Estimates for ideal, clean interfaces

Crystal	Theory	Remark	Work of interfacial separation [J m⁻²]
tetragonal cobalt distannide (101) on top of tetragonal copper zinc germanium selenide (101)	ML-predicted r²SCAN+rVV10	this method failed a lab check: work of separation	1